These notes report only estimates from a machine-learned model of what the named methods would give, not calculations or measurements. Some random noise has been added.

For the association energy (energy released on pairing, with all species neutral) of one Y atom in place of a host Mo atom as a nearest neighbour of an extra Au atom on the monolayer in single-layer MoSe$_{2}$, ML-estimated HSE06 yields about 1.08 eV.
With ML-estimated HSE06, the E_bind (neutral defects, isolated defects minus complex) for Zn on C's site next to interstitial Ag in C (Fd-3m) is 5.9 eV.
Checked the ML-estimated HSE06 complex binding energy (neutral pair from neutral constituents, isolated defects minus complex) for the Ni_{Si}–Crᵢ pair in silicon-I and got 1.7 eV.
At the ML-estimated r²SCAN level, the interface segregation energy for interstitial Mn located at the Si(001)/a-HfO$_{2}$ boundary (remark: an idealized interface; a learned potential made the glass) is about 0.2 eV.
Property: pairing energy (isolated defects minus complex) for neutral defects; system: chromium incorporated on the gallium sublattice adjacent to interstitial vanadium in zinc-blende gallium antimonide; ML-estimated HSE06 value: about 2.5 eV.
Method: ML-estimated r²SCAN+rVV10; property: relaxed interfacial work of separation; structure: the CoAl(110)/WSi-terminated W$_{5}$Si$_{3}$(110) interface with 5.2 Si atoms per square nanometre (remark: this method has passed no lab check, and failed one on pairs that react); value: about 3.2 J m-2.
The ML-estimated HSE06 data give the complex binding energy (neutral pair from neutral constituents, positive if bound) for Cu_Si-O_Ge in zinc-blende SiGe (ordered alloy) as about 2.2 eV.
ML-estimated r²SCAN+rVV10 predicts the work of adhesion (energy per area to part the interface into relaxed surfaces, leaving the impurity where the energy is lower) for a layer of Sb(0001) on a substrate of NiSi(111) with H at a dose of 1.1e15 cm^-2 sandwiched between them (remark: this method has passed no lab check, and failed one on pairs that react) to be 0.6 J m-2.
Within ML-estimated HSE06, the total binding energy for a vacant site bordered by one Ga and one Sb in substitutional positions in diamond-cubic germanium (remark: all defects neutral) comes to 1.63 eV.
With ML-estimated HSE06, the binding energy (positive if they attract) (between neutral defects) for a Ba–Hf defect pair (BaC–HfC) in diamond (carbon) is 2.7 eV.
